Compound; Space group; Case; Method; Result
Pna21 ZnSiN2 (100)/P42/mnm SnO2 (110) interface, fit 2; -; -; ML-r2SCAN+rVV10 with HSE06 band edges; valence band offset E_v(ZnSiN2) − E_v(SnO2) 1.36 eV
Ca5GeP2; I4/mcm; -; ML-r2SCAN; ω_p 0.39 eV
Ga5Sb4P; I-4; (112) slab; ML-r2SCAN; surface energy σ 0.64 J/m2
Hg5Cr6Sc4S20; Fd-3m; -; ML-HSE06; formation energy from the elements -1.10 eV atom⁻¹